Surrogate-model predictions

compound, theory, remark, work of separation [J/m²]
Co(0001) on OsB2(210) (ruthenium diboride structure), ML-estimated r2SCAN+rVV10, "this method has passed no lab check, and failed one on pairs that react", 3.68
hexagonal SrIn2P2(0001) grown on cubic SiGe(110), ML-estimated r2SCAN+rVV10, -, 2.04